Learned estimates of DFT results for possibly hypothetical materials

We ran ML-r2SCAN meta-GGA on K6Mg2Ir12O19(10-14) surface [R-3m] and found that its E_vac − E_F is 3.52 eV.
When BaMgMnS3 [Cmcm] is calculated with ML-r2SCAN+rVV10 and PBEsol+U, the static ε_r is 14.5.
When La2SiMo9Ir3Pb5 [I4/mmm] is calculated with ML-r2SCAN meta-GGA (remark: without LO-TO splitting), the top zone-centre optical mode is 347 cm^-1.
When amorphous Ti77Ba23 oxide is calculated with ML-r2SCAN meta-GGA (remark: a learned potential made the glass), the static relative permittivity is 23.5.
When Cu alloyed with Rh (T = 700 K) is calculated with ML-r2SCAN meta-GGA, the ΔG_seg at grain boundaries is -0.13 eV.
When Na9ScZnIn3PdF25 [P23] is calculated with ML-r2SCAN meta-GGA, the G is 22.1 GPa.
When Cd2In2S5 in bilayer form is calculated with ML-r2SCAN+rVV10 (remark: this method failed a lab check), the reversible work of separation per unit interface area is 0.463 J/m2.
When the junction between ZnSeTe (Te content 6.25%) and GaAsP (P content 12.5%), strained to Si0.375Ge0.625 (001) is calculated with ML-HSE06+SOC (remark: this method failed a lab check), the conduction-band edge of GaAs0.875P0.125 above that of ZnSe0.9375Te0.0625 is 0.01 eV.
We ran ML-r2SCAN meta-GGA on Ba5Y4In6Au10 [I4mm] and found that its predicted band-gap energy is 0.00 eV.
When CsScTa2O7 [P4/mmm] is calculated with ML-r2SCAN meta-GGA, the ε_inf is 4.12.
When Na5Ca2Pb3Cl15 [R-3] is calculated with ML-HSE06 hybrid DFT, the ε_inf is 2.96.
We ran ML-r2SCAN+rVV10 with HSE06 band edges on a PtAl(100) contact to PbSe(100) (remark: this method failed a lab check) and found that its Schottky barrier Φ_n is -0.15 eV.
We ran ML-r2SCAN meta-GGA on the (10-11) surface of HfSi2 [P6/mmm] and found that its E_vac − E_F is 4.39 eV.
When YCdAsTe [P3m1] is calculated with ML-r2SCAN meta-GGA, the high-frequency dielectric constant ε_∞ (r2SCAN) is 9.9.
We ran ML-r2SCAN meta-GGA on a crystalline Os3Ru electrode on a-HfO2 (remark: a learned potential made the glass) and found that its W_sep (unrelaxed) is 1.64 J/m2.
We ran ML-r2SCAN with hybrid band edges on amorphous NdBO3 on Si (remark: a learned potential made the glass; this method failed a lab check; 4f levels left out) and found that its conduction-edge offset (NdBO3 minus Si) is 2.36 eV.
When ordered Sn0.25Ge0.25Si0.5(100) surface [I-42d] is calculated with ML-r2SCAN meta-GGA, the specific surface energy is 1.10 J/m2.
We ran ML-r2SCAN+rVV10 on bilayer SnP2S6 (remark: this method failed a lab check) and found that its reversible work of separation per unit interface area is 0.245 J/m2.
We ran ML-r2SCAN meta-GGA on amorphous 60.1SiO2-28Y2O3-11.9Al2O3 (mol%) (remark: a learned potential made the glass) and found that its E_form is -3.33 eV atom⁻¹.
We ran ML-r2SCAN with HSE06 band edges on V_O in MgGe4O9 [C2] (in the growth that favours it most) (remark: further charges may be stable) and found that its formation energy (E_F = E_g/2) is 0.46 eV.
We ran ML-HSE06 hybrid DFT on BaAl(GaO3)F2 [P6_3/m] and found that its ε_inf is 2.83.
We ran ML-r2SCAN with HSE06's shift on amorphous Ge12Te80Se8 (remark: a learned potential made the glass; this method failed a lab check) and found that its predicted Tauc optical gap is 0.61 eV.
When Ti2V2WO12 [Pbcn] is calculated with ML-HSE06 hybrid DFT, the predicted band-gap energy is 3.62 eV.
When LiHf2Te4 [R-3m] is calculated with ML-r2SCAN+rVV10, the bulk modulus B_0 is 35.5 GPa.